Estimated by a model fitted to DFT

| Formula | Functional | Remark | Work of separation [J/m²] |
|---|---|---|---|
| Na(110) on Al-ended Nb2AlC(0001) (211 MAX structure) | surrogate r2SCAN+rVV10 | this method has passed no lab check, and failed one on pairs that react | 1.15 |